orthorhombic La7Y8Al7Zn5 (space group Cmcm) by ML-r2SCAN => least unscreened plasma energy over polarisations 1.3 eV
tetragonal silver aluminate (space group I-42d), (001) surface plane by ML-r²SCAN+rVV10 => tensile surface stress averaged over directions -0.9 N/m
cubic AgZnCr4Se8 (space group F-43m) by ML-r²SCAN+rVV10 => cohesive energy 3.7 eV/atom
cubic MgZrScSi2 (space group P-43m) by ML-r2SCAN => cohesive energy with spin-orbit coupling 4.7 eV/atom
tetragonal PNiIn2Ge (space group I4mm) by ML-r2SCAN => lowest plasmon 15 eV
orthorhombic CoPdSi2 (space group Pmc2_1) by ML-r2SCAN => mean sound speed 4.0 km/s
trigonal Mg4Pt2Zn3 (space group P-3m1) by ML-r2SCAN => states at Fermi level 0.26 per eV per atom
Ag2Au9Sn (space group P4/mmm) by ML-r2SCAN => density 16 g/cm³
monoclinic Tl16Se7SCl32 (space group P2_1) by ML-r²SCAN shifted to the HSE06 gap => birefringence at 589 nm 0.06
cubic Ba6Eu3Ta2O14 (space group Fm-3m) by ML-r2SCAN => reflectance (633 nm) 10 %
trigonal K3BiCl6 (space group P-31c), (0001) surface plane, from the bulk band edges by ML-r²SCAN+rVV10 => electron affinity 2.4 eV
orthorhombic RbPbLuO4 (space group Fddd) by ML-r²SCAN with spin–orbit coupling => conduction spin splitting 0 meV